Estimates only: a machine-learned model predicted what each named method would give, and no value below is a calculation or measurement. Some random noise has been added.

Based on estimated r²SCAN, the interfacial segregation energy for the TiO₂/Si(100) heterointerface hosting sulfur occupying one Si site (remark: an idealized interface; a learned potential made the glass) is estimated at -2.9 eV.
Based on estimated r²SCAN, the segregation energy (dopant energy at the best interface site minus that inside the semiconductor) for substitutional bismuth placed at the CaO-on-Si(100) interface (remark: an idealized interface; a learned potential made the glass) is estimated at -0.2 eV.
With exchange and correlation described by estimated r²SCAN, the bulk-to-interface transfer energy (dopant energy at the best interface site minus that in the semiconductor) for antimony on a host lattice site at the interface of PdSn (relaxed from COD 9008938) on Si(111) (remark: an idealized interface) is -1.1 eV.
With exchange and correlation described by estimated r²SCAN, the interfacial segregation energy (energy at the preferred interface site, taking the semiconductor interior as zero) for an interstitial titanium atom sitting between the Pt film and the Ge(110) surface (remark: an idealized interface) is -3.2 eV.
